Machine-learning estimates for real and hypothetical materials (not calculations):

Calculations on CoCaGeS₄ (#40) with ML-DFT-HSE06 yield a predicted band gap of 2.88 eV.
Calculations on SrB₂Te₂Se₂ (#139) with ML-DFT-HSE06 yield a predicted band gap of 1.20 eV.
Calculations on ScAgCs₂Br₆ (#166) with ML-DFT-HSE06 yield a predicted band gap of 3.94 eV.
Calculations on FrLa2PaO6 (P-3m1) with ML-DFT-HSE06 yield a predicted band gap of 4.79 eV.
With ML-DFT-HSE06, we obtain for AgFeLi₃KH₇ (#43) a predicted band gap of 2.96 eV.
With ML-DFT-HSE06, we obtain for Cr₂Tl₂BeMgBr₁₂ (#173) a predicted band gap of 2.31 eV.
With ML-DFT-HSE06, we obtain for Ag2HgGeSe3S (Cm) a predicted band gap of 0.79 eV.
With ML-DFT-HSE06, we obtain for YW16O44 (P1) a predicted band gap of 0.23 eV.
With ML-DFT-HSE06, we obtain for LiBaB9O15 (R3c) a predicted band gap of 7.49 eV.
Calculations on C22H34Nb2Co2O20 (P-1) with ML-DFT-HSE06 yield a predicted band gap of 3.36 eV.
Calculations on Cs6InSb3 (I-43m) with ML-DD-r2SCANH with spin-orbit coupling yield a predicted band gap of 1.47 eV.
Calculations on ZnBeTe2 (Cmmm) with ML-DFT-HSE06 yield a predicted band gap of 2.33 eV.
With ML-G0W0 with spin-orbit coupling, we obtain for CdZrCa₂Te₂S₃ (#4) a predicted band gap of 1.45 eV.
Calculations on CrV₂Ti (#71) with ML-DFT-HSE06 yield a predicted band gap of 0.00 eV.
Calculations on Ga₇GeO₁₂ (#148) with ML-DFT-HSE06 yield a predicted band gap of 0.00 eV.
Calculations on Hf₃NiS₆ (#12) with ML-DFT-HSE06 yield a predicted band gap of 0.64 eV.
Calculations on PrBTe₃ (#11) with ML-DFT-HSE06 (remark: 4f levels left out) yield a predicted band gap of 0.66 eV.
Calculations on BiCoZr₄ (#11) with ML-DFT-HSE06 yield a predicted band gap of 0.00 eV.
Calculations on ScY₄Gd₃H₈O₈ (#143) with ML-DFT-HSE06 yield a predicted band gap of 4.43 eV.
Calculations on Ge₆As₄Te₃Se₃ (#1) with ML-DFT-HSE06 yield a predicted band gap of 0.92 eV.
With ML-DFT-HSE06, we obtain for Ta₂₄ScAs₁₆S₁₆ (#6) a predicted band gap of 0.00 eV.
With ML-DFT-HSE06, we obtain for Ti(BrO3)4 (P42/n) a predicted band gap of 4.28 eV.
Calculations on HfTh₆CeSe₁₆ (#216) with ML-DD-r2SCANH with spin-orbit coupling yield a predicted band gap of 1.34 eV.
Calculations on AlYS₃ (#62) with ML-DFT-HSE06 yield a predicted band gap of 2.92 eV.
With ML-DFT-HSE06, we obtain for Ho₂Y₂CsAsS₅ (#14) (remark: 4f levels left out) a predicted band gap of 1.36 eV.
Calculations on AgAuTeS3 (P21/m) with ML-DFT-HSE06 yield a predicted band gap of 0.48 eV.
With ML-DFT-HSE06, we obtain for TcCoTi₃P₂O₁₄ (#81) a predicted band gap of 1.77 eV.
With ML-DFT-HSE06, we obtain for Rb4Fe2Cu3F15 (Fm-3m) a predicted band gap of 0.00 eV.
With ML-GW (G0W0 from r2SCAN), we obtain for Sr9La4Hf9O33 (I-42d) a predicted band gap of 6.28 eV.
With ML-DFT-HSE06, we obtain for Sc₃Ag₃BPt₃O₁₃ (#131) a predicted band gap of 0.00 eV.
Calculations on Sc₆C₂PS₃ (#12) with ML-DFT-HSE06 yield a predicted band gap of 0.00 eV.
Calculations on Hg₈Cd₄Er₃Ho (#25) with ML-DFT-HSE06 (remark: 4f levels left out) yield a predicted band gap of 0.00 eV.